Estimates, from a fitted model

# ML-estimated coefficient of linear thermal expansion [10⁻⁶/K]
Zr₂Te | 10.6
Ba₅N₂Si₇ | 12.2
Sc₆Si₂B | 10.7
CeNiF₅ | 14.0
PrAl₂Co₄ | 12.6
Sc₃TlP | 10.6
Ti₆Si₂Te | 10.8
RbSrAlF6 | 19.7
ZrTi₆Ge₃C₄ | 8.5
H₅SiB₂ | 27.2
Rb₃Ru₂Br₉ | 33.8
MoHg₂O₅ | 16.3
Sr3O2Se | 13.9
Sm₂PbO₄ | 10.7
Er₃Ho₂Pd₄Pb₂ | 13.6
Ag₂Al₈O₁₃ | 5.7